These calculated values have been blurred a little, so none is exact

Crystal & Case & Method & Binding energy (positive if they attract) (between neutral defects) [eV] \\
\hline
wurtzite GaN & Mn on Ga's site next to a vacancy of N & approximate HSE06 & 3.41 \\